{"compound": "CoFe3Gd3SnO12", "space_group": "P6_3mc", "method": "ML-r2SCAN+U", "bulk modulus [GPa]": 171}
{"compound": "MnCr2SeO8", "space_group": "Cmmm", "method": "ML-r2SCAN+U", "bulk modulus [GPa]": 229}
{"compound": "TaHf3Ir4", "space_group": "Pmm2", "method": "ML-DFT-r2SCAN", "bulk modulus [GPa]": 232}
{"compound": "Zr5Sr4Al", "space_group": "P4/mmm", "method": "ML-DFT-r2SCAN", "bulk modulus [GPa]": 36.4}
{"compound": "CaHgTi2O6", "space_group": "Ama2", "method": "ML-DFT-r2SCAN", "bulk modulus [GPa]": 148}
{"compound": "HfZr3Zn3Sb", "space_group": "Im-3m", "method": "ML-DFT-r2SCAN", "bulk modulus [GPa]": 113}
{"compound": "Na2PbP4O12", "space_group": "I-4", "method": "ML-DFT-r2SCAN", "bulk modulus [GPa]": 47.2}
{"compound": "ZnTiO3", "space_group": "R3c", "method": "ML-r2SCAN+U", "bulk modulus [GPa]": 194}
{"compound": "MgNi4Cd2Sn", "space_group": "P4/mmm", "method": "ML-DFT-r2SCAN", "bulk modulus [GPa]": 126}
{"compound": "Sr2Cu(PO4)2", "space_group": "C2/m", "method": "ML-DFT-r2SCAN", "bulk modulus [GPa]": 73}
{"compound": "Ra7CaIr2O12", "space_group": "P1", "method": "ML-DFT-r2SCAN", "bulk modulus [GPa]": 85}
{"compound": "TbZrSi", "space_group": "P4/nmm", "method": "ML-DFT-r2SCAN", "bulk modulus [GPa]": 89}